Estimated by a model fitted to DFT

SiC (space group P63mc), In migration by the vacancy mechanism, 4H, on C's site, paired with a vacancy of C, charge -2
functional: surrogate DFT-HSE06
migration barrier: 4.34 eV

zinc-blende Si₀.₅Ge₀.₅, pair made of the H interstitial and substitutional vanadium on the Si site, an ordered alloy
functional: estimated DFT-HSE06
pairing energy (Fermi energy at the valence band edge, isolated defects minus complex): 0.3 eV

silicon, pair made of the Mn interstitial and Ge at a substitutional site
functional: surrogate DFT-HSE06
pairing energy (Ge(Si)⁰ + Mnᵢ⁺ → (Ge(Si)-Mnᵢ)⁺, isolated defects minus complex): 0.05 eV

alpha-aluminum oxide (space group R3̄c), pair made of the K interstitial and substitutional C on the Al site
functional: estimated DFT-HSE06
remark: shallow levels aren't counted
(2+/+) double donor level above the valence band: 4.32 eV

zinc telluride, pair made of substitutional Ti on the Zn site and substitutional Be on the Zn site
functional: ML-DFT-HSE06
pairing energy (Fermi energy at the valence band edge, isolated defects minus complex): 0.03 eV

rutile (titanium dioxide), pair made of substitutional Te on the O site and substitutional Nb on the Ti site
functional: surrogate DFT-HSE06
pairing energy (Nb(Ti)⁺ + Te(O)⁴⁺ → (Nb(Ti)-Te(O))⁵⁺, isolated defects minus complex): -0.06 eV

germanium, pair made of Zn at a substitutional site and In at a substitutional site
functional: ML-predicted DFT-HSE06
pairing energy (neutral defects, isolated defects minus complex): 0.06 eV

cubic boron arsenide (space group F4̄3m), pair made of the F interstitial and substitutional P on the As site
functional: ML-DFT-HSE06
pairing energy (P(As)⁰ + Fᵢ⁻ → (P(As)-Fᵢ)⁻, isolated defects minus complex): 0.23 eV

monoclinic hafnia (space group P2₁/c), pair made of an O self-interstitial and substitutional I on the O site
functional: ML-DFT-HSE06
remark: shallow levels aren't counted
(5+/3+) transition level above the valence band: 0.36 eV

aluminum nitride, pair made of substitutional Zn on the Al site and substitutional W on the Al site
functional: ML-DFT-HSE06
pairing energy (W(Al)³⁺ + Zn(Al)⁻ → (W(Al)-Zn(Al))²⁺, isolated defects minus complex): 1.54 eV

cubic indium(III) oxide, pair made of the Li interstitial and the Cu interstitial
functional: ML-estimated DFT-HSE06
pairing energy (Cuᵢ⁺ + Liᵢ⁺ → (Cuᵢ-Liᵢ)²⁺, isolated defects minus complex): -0.1 eV

indium phosphide, Sᵢ diffusion, q=+2
functional: ML-DFT-HSE06
migration barrier: 1.42 eV